These calculated values have been blurred a little, so none is exact.

Going by approximate PBE0, the binding energy of the complex (positive if bound) for (Ge(La)–N(O))²⁻ from Ge(La)¹⁻ + N(O)¹⁻ for Ge on La's site next to N on O's site in hexagonal La2O3 (P-3m1) (remark: the host may rearrange around Ge_La–N_O(-2)) should be about 0.73 eV.
Estimated binding energy of the complex (positive if bound) for (Ag(Zn)–S(O))¹⁻ from Ag(Zn)¹⁻ + S(O)⁰ for the S-Ag pair (S(O)–Ag(Zn)) in zinc oxide ZnO (approximate PBE0): 0.5 eV.
With the approximate DFT-HSE06 functional, the binding energy of the complex (positive if bound) for (Mg(Sc)–Mg(Sc))²⁺ from Mg(Sc)¹⁺ + Mg(Sc)¹⁺ for Mg on Sc's site next to Mg on Sc's site in cubic Sc2O3 (Ia-3) (remark: the host may rearrange around Mg_Sc–Mg_Sc(+2); the host may rearrange around Mg_Sc(+1)) works out to 1.2 eV.
Q: What is the approximate DFT-r2SCAN binding energy of the complex (positive if bound) for (In(Si)–F(i))⁰ from In(Si)¹⁻ + F(i)¹⁺ for In on Si's site next to interstitial F in diamond cubic Si (Fd-3m)? A: about 1.08 eV.
The binding energy of the complex (positive if bound) for (N(O)–Zr(Ga))¹⁺ from N(O)⁰ + Zr(Ga)¹⁺ obtained with approximate DFT-r2SCAN for N on O's site next to Zr on Ga's site in beta-Ga2O3 (C2/m) is -0.41 eV.
The approximate DFT-HSE06 result for the binding energy of the complex (positive if bound) for Fermi level at the valence band maximum of Zr on Al's site next to Zr on Al's site in α-Al2O3 (R-3c) is -0.1 eV.
Within the approximate DFT-HSE06 approximation, the binding energy of the complex (positive if bound) for Fermi level at the conduction band minimum for F on N's site next to F on N's site in wurtzite GaN (P63mc) takes the value 0.9 eV.
Result for the Ti-Si pair (Ti(In)–Si(In)) in bixbyite In2O3, approximate DFT-HSE06 level, binding energy of the complex (positive if bound) for Fermi level at the conduction band minimum: 0.10 eV.
Question: For the vacancy-Sn pair (V(Hf)–Sn(Hf)) in monoclinic HfO2 (No. 14) (remark: the host may rearrange around Sn_Hf–v_Hf(-1); Sn_Hf–v_Hf can rearrange into a lower defect; the host may rearrange around v_Hf(-1)), what is the binding energy of the complex (positive if bound) for (Sn(Hf)–V(Hf))¹⁻ from Sn(Hf)⁰ + V(Hf)¹⁻ in approximate PBE0? Answer: about 0.0 eV.
If you need the binding energy of the complex (positive if bound) for Fermi level at the conduction band minimum for the Nb-In pair (Nb(Sn)–In(Sn)) in rutile SnO2, approximate DFT-HSE06 gives 0.67 eV.
Approximate DFT-HSE06 binding energy of the complex (positive if bound) for (V(C)–V(C))³⁺ from V(C)¹⁺ + V(C)²⁺ for a carbon divacancy (V(C)–V(C)) in 4H-SiC: -0.4 eV.
In approximate DFT-r2SCAN, the binding energy of the complex (positive if bound) for (La(Al)–Cu(i))¹⁺ from La(Al)⁰ + Cu(i)¹⁺ associated with the Cu-La pair (Cu(i)–La(Al)) in α-Al2O3 (No. 167) is about -0.4 eV.
The table lists the approximate PBE0 binding energy of the complex (positive if bound) for (F(O)–Sc(Zr))⁰ from F(O)¹⁺ + Sc(Zr)¹⁻ for the Sc-F pair (Sc(Zr)–F(O)) in monoclinic ZrO2 (No. 14) as about -0.14 eV.
